# Properties predicted by machine learning for real and hypothetical materials (not first-principles results)

## (2 0 1)-oriented CaGa2Al2 surface (P4/nmm)
ML-RPBE results
RPBE adsorption energy of OH: -1.3 eV

## (0 1 0)-oriented HfGaGe surface (Cmcm)
ML-DFT-r2SCAN results
r²SCAN ΔE_ads(O): -0.4 eV

## (1 2 2)-oriented NiRh5 surface (Pmmm)
ML-RPBE results
DFT-RPBE adsorption energy E_ads of Cl: -0.9 eV

## (1 0 0)-oriented Ba2MgHfS5 surface (Cmc2_1)
ML-RPBE results
DFT-RPBE adsorption energy E_ads of Cl: -0.6 eV